Estimated by a model fitted to DFT

Crystal  Theory  Remark  Ideal work of separation [J/m2]
orthorhombic PtGe<sub>2</sub>(110)/cubic BaF<sub>2</sub>(110) stack  ML-estimated r2SCAN+rVV10  this method failed a lab check: work of separation  0.42
cubic NaH(100)/cubic SrMnO<sub>3</sub>(100) stack  ML-estimated r2SCAN+rVV10  -  1.51
P63/mmc Mg(0001) on R-3m RbTbSe2(10-14)  ML-estimated r2SCAN+rVV10  this method failed a lab check: work of separation  0.44
P63/m PrBr3(10-11) on F-43m CdS(100)  ML-estimated r2SCAN+rVV10  -  0.55
hexagonal NiSb(10-11)/trigonal Sb<sub>2</sub>Te(0001) stack  ML-estimated r2SCAN+rVV10  -  1.28
cubic Pd(100)/orthorhombic CaZrO<sub>3</sub>(100) stack  ML-estimated r2SCAN+rVV10  this method failed a lab check: work of separation  1.59
P312 SrGeTeO6(0001) on Fm-3m K2Te(111)  ML-estimated r2SCAN+rVV10  -  1.03
tetragonal Ba<sub>2</sub>Nb<sub>5</sub>O<sub>9</sub>(001)/tetragonal Nb<sub>4</sub>N<sub>5</sub>(100) stack  ML-estimated r2SCAN+rVV10  -  1.77
tetragonal AgGaTe<sub>2</sub>(101)/monoclinic CuNbO<sub>3</sub>(110) stack  ML-estimated r2SCAN+rVV10  -  0.5
hexagonal Pm(0001)/cubic Li<sub>3</sub>Sb(110) stack  ML-estimated r2SCAN+rVV10  this method failed a lab check: work of separation  1.34
cubic Pd<sub>3</sub>Sn(110)/cubic Al(110) stack  ML-estimated r2SCAN+rVV10  -  4.55
Ti(0001)/NbSi<sub>2</sub>(11−21)  ML-estimated r2SCAN+rVV10  this method has passed no lab check, and failed one on pairs that react  4.37